{"formula": "Ca9Sn2Ir6W2O30", "sg": "Pmm2", "xc": "ML-r²SCAN+U+rVV10", "remark": "without LO-TO splitting", "highest-frequency Γ mode without LO–TO splitting [cm⁻¹]": 811}